Machine-learning estimates, not calculations

Calculations on Fddd TiSi2(010) on Pmc21 ScAlN2(010) [wurtzite (10-10)] with surrogate r²SCAN+rVV10 (remark: this method failed a lab check: work of separation) yield an ideal work of separation of 1.96 J m-2.
Calculations on the tetragonal W5Si3(110)/monoclinic PrCuS2(001) interface with surrogate r²SCAN+rVV10 (remark: this method failed a lab check: work of separation) yield an ideal work of separation of 2.06 J m-2.
Calculations on Pmmn Cu3Sn(100) on Fm-3m Co2FeAl(111) with surrogate r²SCAN+rVV10 yield an ideal work of separation of 3.36 J m-2.
Calculations on the orthorhombic Cu3Sn(001)/tetragonal V5Si3(110) interface with surrogate r²SCAN+rVV10 yield an ideal work of separation of 3.08 J m-2.
Calculations on R-3m HgIn(11-20) on P6/mmm YbSi2(11-21) with surrogate r²SCAN+rVV10 yield an ideal work of separation of 1.35 J m-2.
With surrogate r²SCAN+rVV10, we obtain for P63/mmc Ti2AlN(0001) on I4/mmm Dy2O2Te(101) (remark: this method failed a lab check: work of separation) an ideal work of separation of 2.28 J m-2.
With surrogate r²SCAN+rVV10, we obtain for the cubic ScAl3(111)/hexagonal Cd(0001) interface an ideal work of separation of 1.56 J m-2.
With surrogate r²SCAN+rVV10, we obtain for Pm-3m ScPt(111) on Fm-3m SnTe(111) (remark: this method failed a lab check: work of separation) an ideal work of separation of 1.71 J m-2.
With surrogate r²SCAN+rVV10, we obtain for Sb(0001) on TiO2-ended BaTiO3(001) (cubic perovskite structure) (remark: this method failed a lab check: a work of adhesion's change between two substrates) an ideal work of separation of 0.39 J m-2.
With surrogate r²SCAN+rVV10, we obtain for Pm-3m Ba3SnO(100) on I4/mmm WSi2(110) an ideal work of separation of 1.8 J m-2.
Calculations on Tl(0001) on TiO2(110) (brookite structure) with surrogate r²SCAN+rVV10 (remark: this method failed a lab check: a work of adhesion's change between two substrates) yield an ideal work of separation of 0.64 J m-2.
Calculations on the hexagonal NbN(10-12)/cubic GeTe(110) interface with surrogate r²SCAN+rVV10 (remark: this method failed a lab check: work of separation) yield an ideal work of separation of 2.43 J m-2.
With surrogate r²SCAN+rVV10, we obtain for Pm-3m FeRh(111) on R-3m GaGeTe(0001) (remark: this method failed a lab check: work of separation) an ideal work of separation of 1.01 J m-2.
With surrogate r²SCAN+rVV10, we obtain for the cubic Fe(110)/hexagonal Ta2GaC(0001) interface an ideal work of separation of 5.31 J m-2.
With surrogate r²SCAN+rVV10, we obtain for Pm-3m LaPb3(110) on Pnma Ni2Ge(100) an ideal work of separation of 1.98 J m-2.
Calculations on the cubic BaNbO3(100)/tetragonal RuO2(100) interface with surrogate r²SCAN+rVV10 yield an ideal work of separation of 2.94 J m-2.
With surrogate r²SCAN+rVV10, we obtain for P21/m ZrTe3(10-1) on Pm-3m ScPt(110) an ideal work of separation of 1.71 J m-2.
Calculations on the hexagonal Os(0001)/cubic YPd3(111) interface with surrogate r²SCAN+rVV10 yield an ideal work of separation of 3.94 J m-2.
Calculations on the tetragonal TiAl3(112)/cubic Ni(111) interface with surrogate r²SCAN+rVV10 yield an ideal work of separation of 4.27 J m-2.
Calculations on the cubic Th(100)/cubic TmAu(111) interface with surrogate r²SCAN+rVV10 yield an ideal work of separation of 2.4 J m-2.
With surrogate r²SCAN+rVV10, we obtain for the tetragonal W5Si3(100)/W(100) (Pm-3n) interface an ideal work of separation of 4.76 J m-2.
Calculations on the cubic HoMg(110)/monoclinic Pd5B2(100) interface with surrogate r²SCAN+rVV10 yield an ideal work of separation of 3.5 J m-2.
With surrogate r²SCAN+rVV10, we obtain for Fm-3m Ag(100) on P6222 TaGe2(10-10) an ideal work of separation of 2.01 J m-2.
With surrogate r²SCAN+rVV10, we obtain for I41/a CaWO4(001) on F-43m BeSe(100) an ideal work of separation of 1.11 J m-2.
Calculations on the hexagonal NbAu2(10-11)/hexagonal Ti(10-10) interface with surrogate r²SCAN+rVV10 yield an ideal work of separation of 4.05 J m-2.
Calculations on the cubic Na(100)/cubic LuPd(110) interface with surrogate r²SCAN+rVV10 yield an ideal work of separation of 0.88 J m-2.
With surrogate r²SCAN+rVV10, we obtain for the hexagonal LiPd(0001)/tetragonal FeF2(101) interface (remark: this method failed a lab check: work of separation) an ideal work of separation of 2.54 J m-2.
With surrogate r²SCAN+rVV10, we obtain for the cubic LaMg2(111)/hexagonal K3Bi(10-10) interface (remark: this method failed a lab check: work of separation) an ideal work of separation of 0.71 J m-2.
Calculations on the monoclinic Pt3Si(10-1)/rhombohedral CaSnO3(10-14) interface with surrogate r²SCAN+rVV10 (remark: this method failed a lab check: work of separation) yield an ideal work of separation of 1.79 J m-2.
With surrogate r²SCAN+rVV10, we obtain for the hexagonal BN(0001)/cubic CaSe(100) interface an ideal work of separation of 0.3 J m-2.
With surrogate r²SCAN+rVV10, we obtain for the monoclinic SrAl4O7(100)/cubic CrN(100) interface an ideal work of separation of 1.5 J m-2.
Calculations on the hexagonal YGa2(11-20)/tetragonal TaO2(110) interface with surrogate r²SCAN+rVV10 yield an ideal work of separation of 2.15 J m-2.